Within ML-r²SCAN+rVV10, Sn(100)/Mo₂N(101) (anti-anatase structure) (remark: this method failed a lab check) is found to have a Young–Dupré contact angle of 0 deg.